Properties predicted by machine learning for possibly hypothetical materials (not calculations):

Within ML-HSE06, monoclinic Mn3CuSb8O24 [No. 3] is found to have a predicted VBM–CBM gap of 1.9 eV.
Within ML-HSE06, CdIn3AsSe4 [P1] is found to have a predicted VBM–CBM gap of 1.5 eV.
monoclinic ordered Cs2.25Rb0.75Sc2CrS6 [No. 12] was studied in ML-HSE06, where its predicted VBM–CBM gap equals 2.5 eV.
tetragonal MgZnNI [No. 109] was studied in ML-HSE06, where its predicted VBM–CBM gap equals 3.1 eV.
orthorhombic FeRuO3 [No. 62] was studied in ML-HSE06, where its predicted VBM–CBM gap equals 1.1 eV.
Within ML-HSE06, orthorhombic K2Na4InAs3Se3 [No. 19] is found to have a predicted VBM–CBM gap of 1.7 eV.
monoclinic Bi2Ti4O11 [No. 15] was studied in ML-HSE06, where its predicted VBM–CBM gap equals 3.7 eV.
trigonal Ca3BeSi2O8 [No. 154] was studied in ML-HSE06, where its predicted VBM–CBM gap equals 6.8 eV.